Properties predicted by machine learning for known or invented materials (not first-principles results).

With ML-DFT (r2SCAN), we obtain for the neutral V$_{\mathrm{Ni}}$ defect in Au$_2$Ni$_{27}$Sc$_6$Ca$_4$ (R$\bar{3}$m) (Ni-rich) a change in total magnetic moment of -0.3 μB.

With ML-r2SCAN+rVV10, we obtain for GaSc$_4$TeSe$_2$ (P2/m) a constant-volume specific heat capacity at 298 K of 0.35 J/g·K.

Calculations on RhCaSb (P$\bar{6}$2m) with ML-DFT (r2SCAN) yield a C13 of 67 GPa.

Calculations on Cr$_5$WFe$_6$ (Cmmm) with ML-DFT (r2SCAN) yield a transport spin polarization P$_t$ of 1 %.